Estimates, from a fitted model

Working with CHf₄La₂N₆? Remember its ML-estimated polycrystalline bulk modulus is 180 GPa.